Approximate values: calculated results with some random noise added.

At the approximate r2SCAN+rVV10 with HSE06 band edges level, the valence offset (film less substrate) for P4/nmm LaCuOS(001) on P4/nmm BaHBr(001) is about 1.6 eV.
As for BaTiO3 (100) [P4mm] deposited on WSe2 (0001) [P6_3/mmc], the valence offset (film less substrate) with approximate r2SCAN+rVV10 with HSE06 band edges comes out at -0.49 eV.
Using approximate r2SCAN+rVV10 with HSE06 band edges, we find that the valence offset (film less substrate) for GaF3 (11-20) [R-3c] deposited on SrMg2As2 (10-11) [P-3m1] is -6.04 eV.
The approximate r2SCAN+rVV10 with HSE06 band edges value of the valence offset (film less substrate) for BaPdS2 (110) [Cmcm] deposited on CdS (110) [F-43m] is about 0.6 eV.
The approximate r2SCAN+rVV10 with HSE06 band edges number for the valence offset (film less substrate) of Ag2SeO4 (011) [Fddd] deposited on InP (110) [F-43m] is about -2.2 eV.
For reference, the approximate r2SCAN+rVV10 with HSE06 band edges valence offset (film less substrate) for SrF2 (110) [Fm-3m] deposited on Cu3TaTe4 (110) [P-43m] is about -5.0 eV.
Based on approximate r2SCAN+rVV10 with HSE06 band edges, the valence offset (film less substrate) for SnO2 (100) [P4_2/mnm] deposited on FeSi (100) [P2_13] is estimated at about -2.5 eV.
If approximate r2SCAN+rVV10 with HSE06 band edges is used for Si2N2O (110) [Cmc2_1] deposited on CaIn2P2 (0001) [P6_3/mmc], the resulting valence offset (film less substrate) is about -2.45 eV.
Approximate r2SCAN+rVV10 with HSE06 band edges puts the valence offset (film less substrate) for ScAlO3 (110) [Pnma] deposited on SrMg2Sb2 (10-11) [P-3m1] at about -3.64 eV.
The approximate r2SCAN+rVV10 with HSE06 band edges value of the valence offset (film less substrate) for F-43m GaSb(110) on F-43m BAs(110) is about -0.16 eV.
For SrBiO3 (10-1) [P2_1/c] deposited on CdSe (110) [F-43m], the approximate r2SCAN+rVV10 with HSE06 band edges valence offset (film less substrate) is about 0.8 eV.
Within the approximate r2SCAN+rVV10 with HSE06 band edges approximation, the valence offset (film less substrate) for SrCaSi (001) [Pnma] deposited on FeP2 (010) [Pnnm] takes the value 1.03 eV.
